Calculated results with some random noise added

cubic diamond (carbon), Sn–Be defect pair (Sn_C–Be_C) by approximate DFT-HSE06 -> binding energy (positive if they attract) (Be_C(0) + Sn_C(0) → Be_C–Sn_C(0)) 5.91 eV
low quartz (silica), F–As defect pair (F_O–As_Si) by approximate DFT-HSE06 -> binding energy (positive if they attract) (As_Si(+1) + F_O(+1) → As_Si–F_O(+2)) -0.82 eV
theta-alumina, Si–Ga defect pair (Si_Al–Ga_Al) by approximate DFT-HSE06 -> binding energy (positive if they attract) (Fermi level at the valence band's top) 0.19 eV
4H-SiC [P63mc], Cl on C's site next to P on C's site by approximate DFT-HSE06 -> binding energy (positive if they attract) (Cl_C(-1) + P_C(+1) + e⁻ → Cl_C–P_C(-1)) 0.29 eV